Machine-learning estimates for materials that may not exist.

Task: estimate the ML-r2SCAN+rVV10 result for orthorhombic GaAlSe₃ (space group Pnma).
Answer: hole mass 1.3 m_e

Q: What does ML-DFT (r2SCAN) give for a tetragonal ScHf₂Pb(112) slab (space group P4/mmm)?
A: The surface energy is 1.3 J/m2.

Task: estimate the ML-r2SCAN+rVV10 with HSE06 band edges result for an Y(0001) contact to single-layer BiOBr (remark: this method failed a lab check).
Answer: electron barrier -0.7 eV

Task: estimate the ML-r2SCAN+rVV10 with HSE06 band edges result for a ZrSiSe contact to single-layer GaS (remark: this method failed a lab check).
Answer: electron barrier 1.4 eV

Q: What does ML-r2SCAN+rVV10 with HSE06 band edges give for CoAl(110) on a zircon-structured YVO₄(110) substrate?
A: The electron barrier is 0.4 eV.

Task: estimate the ML-hybrid DFT (HSE06) result for monoclinic Rb₆Mn₇In₂N₆O₂₈ (space group C2/m).
Answer: estimated band gap 2.2 eV

Task: estimate the ML-PBE0 result for orthorhombic Si₂O₃Se (space group Ima2).
Answer: static dielectric constant 4.3

Q: What does ML-DFT (r2SCAN) give for a single Sn ↔ Fe site swap in cubic Fe₃SnN (space group Pm3̄m) (charge: 0)?
A: The energy to exchange two nearby atoms is 2.9 eV.

Q: What does ML-DFT (r2SCAN) give for amorphous Al63Si31Ti6 oxynitride with 37% N (remark: a learned potential made the glass)?
A: The estimated gap with tail states is 2.3 eV.

Q: What does ML-r2SCAN+rVV10 with HSE06 band edges give for I-42d AgGaS2(103) on Pna21 ZnSiN2(100)?
A: The valence offset (film less substrate) is 0.9 eV.

Task: estimate the ML-r2SCAN+rVV10 result for a-Si₀.₆₂Ge₀.₁₉Nb₀.₁₁Zn₀.₀₈O₁.₉₇₅ (remark: a learned potential made the glass).
Answer: density 2.9 g/cm³

Task: estimate the ML model of a learned potential result for a-Si₀.₅₂Ta₀.₃₂Sr₀.₁₆O₂.
Answer: density 4.4 g/cm³

Task: estimate the ML-r2SCAN+rVV10 result for amorphous As76Mg13W11 oxide (remark: a learned potential made the glass).
Answer: Young's modulus 46 GPa

Task: estimate the ML-DFT (r2SCAN) result for cubic ZnCd₃O₄ (space group P4̄3m) (temperature: 300 K).
Answer: isotopically pure lattice thermal conductivity 10 W/(m K)

Task: estimate the ML-hybrid DFT (HSE06) result for monoclinic Cs₂HgSiTe₄ (space group C2).
Answer: electronic permittivity 5.4

Task: estimate the ML-DFT (r2SCAN) result for monoclinic Y₈Al₂Zn₁₁B₅ (space group Pm).
Answer: phonon-limited resistivity at 300 K 66 μΩ cm

Task: estimate the ML model of a dielectric-dependent hybrid with spin–orbit coupling result for the junction between NaTaO₃ and KTaO₃ on a (001) BaSnO₃ substrate (remark: this method failed a lab check).
Answer: electron barrier from the first layer into the second -0.3 eV

Q: What does ML-hybrid DFT (HSE06) give for orthorhombic TiTaF₇ (space group Pnnm)?
A: The estimated band gap is 1.8 eV.

Task: estimate the ML-DD-RSH-CAM with spin-orbit coupling result for monoclinic K₂VOF₅ (space group Cm).
Answer: estimated band gap 8.6 eV

Task: estimate the ML-DFT (r2SCAN) result for diamond(001) contacted by LaOs₂.
Answer: interface energy 3.3 J/m²

Q: What does ML-DFT (r2SCAN) give for an orthorhombic Sc₂SnSb(001) slab (space group Cmcm)?
A: The work function is 4.2 eV.

Q: What does an ML model of a learned potential give for a-Ge₂₇S₆₆Te₇?
A: The density is 2.6 g/cm³.

Task: estimate the ML-DFT (r2SCAN) result for a-Sc₀.₄₉Y₀.₃Ta₀.₁₄Si₀.₀₇O₁.₆₇₅ (remark: a learned potential made the glass).
Answer: formation energy -3.4 eV/atom

Q: What does ML-r2SCAN+rVV10 give for V(110) on an orthorhombic perovskite-structured CaTiO₃(001) substrate (remark: this method failed a lab check)?
A: The work of separation is 2.7 J/m².